- Hf₃Tl₂C (space group No. 59): ML-r2SCAN formation energy -0.43 eV per atom
- Hg0.25Zn0.75Se/Hg0.0625Cd0.9375S on InP(001): ML-HSE06 + spin-orbit coupling (remark: this method failed a lab check) hole barrier from the first layer into the second 0.71 eV